Estimates, from a fitted model

# ML-estimated band gap [eV]; ML-estimated bulk modulus K [gigapascals]; ML-estimated Debye temperature θ_D [K]; ML-estimated atomic volume [Å³]
Na2AgBiS2.7Te0.3: 1.27 34 210 23.5
Hg0.81Cd0.19Te (space group F-43m, cubic): 0.13 42 140 33.7
Ca3Zn3Sb2S3O6: 3.12 63 310 17.55
Sn0.2Ca0.8S: 2.55 60 360 23.4
Pb0.96Sn0.04Se: 0.16 52 170 28.7
Mn2Sc0.75B0.25O4: 1.83 150 510 10.83
LiIr2O6: 0.19 170 420 10.58
Ca2Cd0.99Hg0.01TeO6: 3.87 140 440 12.73
Tl2SeBr2O11: 3.75 31 200 15.83
Co0.15Ga1.85O3: 4.06 200 560 10.55
Cs2Sb0.04Hf0.96Cl6: 4.86 12 140 31.2
GeP2: 1.47 42 350 18.50
K2GeSe3: 2.28 16 170 31.4
Cs2.95Rb0.05GdS3O12: 6.07 32 250 17.84
CsK2Ge3: 1.36 15 160 35.4
NaZnBO3: 3.24 67 420 11.28